Q: What does ML-r2SCAN give for the (103) surface of LaPt2 (space group I4/mmm)?
A: The r²SCAN ΔE_ads(H) is -0.60 eV.

Task: estimate the ML-RPBE result for a (0001) slab of Ti2GeC (space group P63/mmc).
Answer: ΔE_O (RPBE) -3.05 eV

Task: estimate the ML model of the study of adsorption in HSE06 (starting from r²SCAN's structures) result for a (110) slab of Ba6Y3Ta3Nb4O28 (space group P-421c).
Answer: H adsorption energy (HSE06) -0.05 eV

Q: What does ML-r2SCAN give for a (110) slab of BeIn2Te4 (space group I-4)?
A: The r²SCAN ΔE_ads(H) is 0.46 eV.

Q: What does ML-RPBE give for a (001) slab of ZrNiZn4 (space group Pmma)?
A: The ΔE_O (RPBE) is -2.19 eV.

Task: estimate the ML-RPBE result for a (010) slab of Nb4WSe10 (space group Cmcm).
Answer: ΔE_H (RPBE) 0.32 eV

Task: estimate the ML-RPBE result for a (011) slab of Sr4CoRu2S7 (space group Pmmn).
Answer: ΔE_O (RPBE) 0.36 eV

Q: What does an ML model of the study of adsorption in HSE06 (starting from r²SCAN's structures) give for a (010) slab of HfNb2Ge (space group Cmcm)?
A: The H adsorption energy (HSE06) is -0.65 eV.

Task: estimate the ML-r2SCAN result for a (11-20) slab of magnesium cobaltite (space group R3m).
Answer: r²SCAN ΔE_ads(Cl) -1.13 eV

Task: estimate the ML model of the study of adsorption in HSE06 (starting from r²SCAN's structures) result for a (110) slab of MnHfV2O6 (space group P1).
Answer: H adsorption energy (HSE06) -0.15 eV

Q: What does ML-RPBE give for the (100) surface of Ti4Os3S14 (space group Cmmm)?
A: The ΔE_O (RPBE) is 1.66 eV.

Task: estimate the ML model of the study of adsorption in HSE06 (starting from r²SCAN's structures) result for the (011) surface of SiPPtO6 (space group P21/c).
Answer: H adsorption energy (HSE06) -1.68 eV

Q: What does ML-RPBE give for a (110) slab of ZnFe2AsO4 (space group C2/c)?
A: The ΔE_O (RPBE) is 0.56 eV.

Q: What does ML-RPBE give for the (0001) surface of Pt2Nb5Mo2N6 (space group P3m1)?
A: The ΔE_N (RPBE) is 1.24 eV.

Task: estimate the ML-RPBE result for a (10-11) slab of hexagonal close-packed lutetium.
Answer: ΔE_OH* (RPBE) -2.61 eV

Q: What does an ML model of the study of adsorption in HSE06 (starting from r²SCAN's structures) give for a (0001) slab of SrLa4NiSe4 (space group P63/mcm)?
A: The H adsorption energy (HSE06) is -1.00 eV.

Task: estimate the ML-RPBE result for a (210) slab of CaAgZn5 (space group Pnma).
Answer: ΔE_CO* (RPBE) -0.46 eV

Task: estimate the ML-RPBE result for a (0001) slab of Y3Th2Sn3 (space group P63/mcm).
Answer: ΔE_O (RPBE) -3.33 eV

Q: What does an ML model of the study of adsorption in HSE06 (starting from r²SCAN's structures) give for a (021) slab of Y3Se (space group Cmcm)?
A: The E_ads of CH3 (HSE06) is -0.36 eV.

Task: estimate the ML model of the study of adsorption in HSE06+D4 (starting from r²SCAN's structures) result for a (101) slab of Ta2AlAu2 (space group I4/mmm).
Answer: energy of adsorption of hydrogen from D4-corrected HSE06 -0.95 eV

Task: estimate the ML-r2SCAN result for a (20-23) slab of Co3Pt2N2 (space group P63/mmc).
Answer: r²SCAN ΔE_ads(C) 2.03 eV

Task: estimate the ML-RPBE result for a (010) slab of In4GaTe3 (space group Cmcm).
Answer: ΔE_H (RPBE) 0.49 eV

Task: estimate the ML-RPBE result for a (0001) slab of Hf2Pb2N (space group R-3m).
Answer: ΔE_O (RPBE) 1.32 eV

Q: What does an ML model of the study of adsorption in HSE06+D4 (starting from r²SCAN's structures) give for a (010) slab of CsNi18CuIn41 (space group P1)?
A: The energy of adsorption of sulfur from D4-corrected HSE06 is -1.36 eV.

Q: What does ML-r2SCAN give for a (001) slab of ZrCuSe (space group P4/nmm)?
A: The r²SCAN ΔE_ads(H) is 0.50 eV.

Q: What does ML-r2SCAN give for a (012) slab of C6H11Cl3O2 (space group P21)?
A: The r²SCAN ΔE_ads(N) is 2.09 eV.

Task: estimate the ML-r2SCAN result for a (110) slab of Fe5Rh4 (space group I4/mmm).
Answer: r²SCAN ΔE_ads(O) -0.62 eV

Q: What does ML-r2SCAN give for a (10-12) slab of HfAuGe4 (space group P6/mmm)?
A: The DFT-r2SCAN H2O adsorption energy is -0.81 eV.

Task: estimate the ML-RPBE result for a (11-20) slab of AlAg2Sn (space group P63/mmc).
Answer: ΔE_O (RPBE) -0.72 eV

Task: estimate the ML-RPBE result for a (110) slab of AgPtSi2 (space group Pmc21).
Answer: ΔE_N (RPBE) -0.02 eV

Q: What does ML-RPBE give for a (001) slab of Y3Pd2Ag3 (space group Cmcm)?
A: The ΔE_O (RPBE) is -1.98 eV.

Q: What does an ML model of the study of adsorption in HSE06+D4 (starting from r²SCAN's structures) give for a (20-5) slab of Gd12Al12O35 (space group Pm)?
A: The OH adsorption energy (HSE06+D4) is -1.86 eV.